# Estimates from a network trained on simulations for real and hypothetical materials

Compound, Space group, Case, Method, Result
La2InSNF3, I23, -, ML-r2SCAN shifted to the HSE06 gap, direct optical absorption coefficient α at λ = 589 nm 2.8 per μm
palladium nickel antimonide (Pd2Ni9Sb), P4/mmm, -, ML-r2SCAN, solar energy absorption of an opaque layer 30.1 %
intermetallic GaTl3, R-3m, -, ML-r2SCAN, reflectivity at 550 nm 79.0 %
mercury zinc telluride (HgZnTe2), Pmn21, at T = 300 K, ML-r2SCAN+rVV10, isochoric heat capacity Cv 1.28 MJ/(m³ K)
potassium barium calcium fluoride (K2BaCaF6), P21/c, -, ML-r2SCAN, splitting of the top two valence bands 0.000 eV
nickel yttrium oxide (Ni2Y2O5), C2/m, at T = 300 K, ML-r2SCAN, τ_median of heat-conducting phonons 4.9 ps
La3GdFe2H6F12, P21/c, -, ML-r2SCAN+rVV10 shifted to the HSE06 gap, direct absorption onset at α = 1 μm⁻¹ 4.01 eV
barium iridium selenide (Ba2IrSe4), C2/c, -, ML-r2SCAN, magnitude of the spin polarization at the Fermi level 10.6 %
C14H14N12O6Zn, P-1, -, ML-r2SCAN+rVV10 shifted to the HSE06 gap, refractive index at 589 nm 1.83
yttrium aluminum indium selenide (YAlIn2Se6), Cc, -, ML-r2SCAN+rVV10, negative ratio of transverse to axial strain 0.289
Sr2EuSbO6, P21/c, -, ML-r2SCAN and HSE06, highest polar longitudinal optical phonon frequency 688 cm-1
CaVSiO5, C2/c, at 300 K, ML-r2SCAN+U, percentage of the inverse lifetime of heat-carrying phonons due to four-phonon collisions 10.5